Estimated by a model fitted to DFT

Formula; Space group; Case; Functional; Remark; Result
InGaZnO4; P2/m; Be at an In site paired with Zr on the In site, an ordered alloy; ML-predicted HSE06; -; binding energy (positive if they attract) (between neutral defects) 2.69 eV
2H-WS2; P63/mmc; interstitial O beside substitutional In on the W sublattice; ML-estimated HSE06; -; binding energy of the -1 complex 0.13 eV
monoclinic ZrO2; P21/c; nearest-neighbour pair of the Re-on-Zr substitution and Mg on the Zr sublattice; ML-predicted HSE06; shallow levels aren't counted; energy of the 0/-1 transition above the valence band top 3.23 eV
HfZrO4; Pc; La on Hf's site next to Ta on Zr's site, an ordered alloy; ML-HSE06; -; binding energy (positive if they attract) (La_Hf(+1) + Ta_Zr(+1) → La_Hf–Ta_Zr(+2)) 0 eV
hexagonal GeO2; -; Ag_Ge-Sr_Ge pair; ML-HSE06; -; pair binding energy (Ag_Ge(0) + Sr_Ge(0) → Ag_Ge–Sr_Ge(0)) 2.3 eV
diamond cubic Si; Fd-3m; complex of a Co interstitial and a Co atom at an interstitial site; estimated HSE06; shallow levels aren't counted; ε(+1/0) − E_V 0.77 eV
bulk hexagonal BN; -; B_N-Zr_B pair; estimated HSE06; -; binding energy of the pair in charge state +1 0.86 eV
corundum (Al2O3); -; Mn occupying one Al site directly beside the Zr-on-Al substitution; estimated HSE06; shallow levels aren't counted; position of the +3/+2 level above the VBM 0.32 eV
3C-SiC; -; Cl on Si's site next to interstitial Li; estimated HSE06; shallow levels aren't counted; depth of the +2/+1 level below the CBM 0.85 eV
rutile SnO2; -; single Ga atom replacing O in the first coordination shell of the Zr-on-Sn substitution; ML-predicted HSE06; shallow levels aren't counted; energy of the +5/+3 transition above the valence band top 1.17 eV
beta-Ga2O3; C2/m; Te-on-O substitution as a nearest neighbour of a single Li atom replacing Ga; ML-HSE06; -; binding energy of the pair in charge state +2 4.57 eV
zinc-blende SiGe; F-43m; Hf_Si-Fe_i pair, an ordered alloy; ML-HSE06; -; binding energy (positive if they attract) (Hf_Si(0) + Fe_i(0) → Hf_Si–Fe_i(0)) 0.23 eV
monoclinic HfO2; -; As_O-V_Hf complex; ML-HSE06; -; pair binding energy (As_O(+2) + v_Hf(-4) → As_O–v_Hf(-2)) 4.6 eV
cubic Y2O3; Ia-3; single Sb atom replacing Y adjacent to Sc at a site normally held by Y; ML-HSE06; -; neutral-state association energy 0.18 eV
α-quartz SiO2; P3221; Sn on Si's site next to interstitial N; ML-estimated HSE06; -; binding energy associated with Sn_Si(0) + N_i(+1) → Sn_Si–N_i(+1) 0.34 eV
wurtzite GaN; -; Li_i defect directly beside Na occupying one Ga site; surrogate HSE06; -; binding energy of the neutral pair 3.53 eV